Surrogate-model predictions

Within estimated r2SCAN+rVV10, WC(10-11)/Ba$_2$ZnSb$_2$(010) (remark: this method failed a lab check: work of separation) is found to have a work of separation W$_{sep}$ of 1.35 J/m^2. CsF(100)/BaSnO$_3$(110) was studied in estimated r2SCAN+rVV10, where its work of separation W$_{sep}$ equals 0.45 J/m^2. Ta$_3$S$_2$(010)/IrO$_2$(101) was studied in estimated r2SCAN+rVV10, where its work of separation W$_{sep}$ equals 0.54 J/m^2. Fm-3m Rh2P(100) on Pnma GdScO3(001) was studied in estimated r2SCAN+rVV10 (remark: this method failed a lab check: work of separation), where its work of separation W$_{sep}$ equals 2.22 J/m^2. Within estimated r2SCAN+rVV10, the YB$_6$(111)–Y(0001) interface (remark: this method has passed no lab check, and failed one on pairs that react) is found to have a work of separation W$_{sep}$ of 2.48 J/m^2. Mg(10-10)/CrBr$_3$(0001) was studied in estimated r2SCAN+rVV10 (remark: this method failed a lab check: work of separation), where its work of separation W$_{sep}$ equals 0.27 J/m^2. Within estimated r2SCAN+rVV10, P4/mmm TiAl(001) on P21/c Ca3WO6(001) (remark: this method failed a lab check: work of separation) is found to have a work of separation W$_{sep}$ of 2.69 J/m^2. RuO$_2$(110)/YP(100) was studied in estimated r2SCAN+rVV10, where its work of separation W$_{sep}$ equals 1.79 J/m^2. Within estimated r2SCAN+rVV10, ScNi$_2$(111)/TiCoSb(100) (remark: this method failed a lab check: work of separation) is found to have a work of separation W$_{sep}$ of 2.94 J/m^2. ScN(100)/MgCl$_2$(0001) was studied in estimated r2SCAN+rVV10, where its work of separation W$_{sep}$ equals 0.35 J/m^2. Within estimated r2SCAN+rVV10, I-4 Zr3Te(100) on P-4m2 Ga2AsP(001) [zincblende (100)] (remark: this method failed a lab check: work of separation) is found to have a work of separation W$_{sep}$ of 2.57 J/m^2. BaTe(100)/CdP$_2$(010) was studied in estimated r2SCAN+rVV10, where its work of separation W$_{sep}$ equals 0.59 J/m^2.